Estimates, from a fitted model

Each compound, then its ML-estimated band gap [electronvolts]
Zn0.06Si0.94O2: 7.9
Cd1 Ge5 Mg1 Ni3 P10: 1.0
Ba2 O7 Ru2: 0.51
Bi2 Mg1 S4: 1.2
Ag2 F2 O6 Se2 Te1: 3.4
N1 P1: 2.7
Mg₀.₉₈Cd₀.₀₂S: 5.2
KAg2BiS3: 1.5